Predictions of a model fitted to DFT (not calculations):

[ML-r2SCAN meta-GGA] RbDyS2 (rubidium dysprosium sulfide) (No. 70): Tr(κL)/3 of the isotopically pure material at 300 K (BTE, r2SCAN functional) = 3.08 W m⁻¹ K⁻¹
[ML-r²SCAN+rVV10] CsBiSiS4 (No. 14): valence-band hole effective mass = 2.54 m_e
[ML-r2SCAN meta-GGA] Ga-Tc-Os compound Ga2TcOs (No. 71): B0 = 228 GPa
[ML-HSE06 + spin-orbit coupling] InAlAs (In content 62.5%)/InAlAs (In content 43.75%) heterostructure on In0.9375Ga0.0625P(001) (remark: this method failed a lab check): ΔEv (In0.625Al0.375As relative to In0.4375Al0.5625As) = 0.16 eV
[ML-r²SCAN+rVV10 with HSE06 band edges] germanium disulfide (No. 14), interstitial S (S_{i}), in the growth regime where the defect forms most readily (remark: further charges may be stable): midgap formation energy = 0.71 eV
[ML-r2SCAN meta-GGA] Ca2YHfP4 (calcium yttrium hafnium phosphide) (No. 10), (011) facet: surface formation energy = 0.88 J/m^2
[ML-HSE06 + spin-orbit coupling] CdMgSe (Cd content 43.75%)/In0.875Ga0.125As0.375P0.625 heterostructure on GaSb(001) (remark: this method failed a lab check): ΔEc (In0.875Ga0.125As0.375P0.625 relative to Cd0.4375Mg0.5625Se) = -0.57 eV
[ML-r²SCAN with HSE06 band edges] Si (111) with a NbGa3 overlayer, with segregated C (remark: this method failed a lab check): Schottky barrier to the conduction band = 0.56 eV
[ML-r²SCAN+rVV10] amorphous Ge54Ta46 oxide (remark: a learned potential made the glass): mass density = 5.61 g/cc
[ML-r2SCAN meta-GGA] Nd-Mg-Cu compound NdMg2Cu9 (No. 194), interchange of one Mg atom and one Cu atom, charge: 0: energy cost of swapping two nearby atoms = 0.62 eV
[ML-r²SCAN+rVV10] KTaN2 (potassium tantalum nitride) (No. 166), (10-14) facet: VBM depth below vacuum = 3.29 eV
[ML-r²SCAN with HSE06 band edges] Si (110) with a Rh2Ge overlayer (remark: this method failed a lab check): Schottky barrier to the conduction band = 0.62 eV